Machine-learning estimates, not calculations

ML-estimated HSE06 hybrid DFT run on monoclinic HfO2, I–Br complex (I_O–Br_O) (remark: shallow levels aren't counted) finished: transition level above valence band (+6/+4) = 0.39 eV